formula; space group; theory; remark; result
non-crystalline Ta2O5-SiO2-TiO2 (molar ratio 65.3:18.2:16.5); -; ML-r2SCAN+rVV10; a learned potential made the glass; density 6.64 g/cm³
ordered HgSe0.8Te0.2; R3m; ML-GW (G0W0 from r2SCAN); -; predicted band gap 0.04 eV
1L TiS3 on an Al (111) electrode; -; ML-r2SCAN+rVV10; -; unrelaxed work of separation 1.41 J/m²
BaO2 (001) deposited on K2SiF6 (110); -; ML-r2SCAN+rVV10 with HSE06 band edges; -; valence offset (film less substrate) 4.96 eV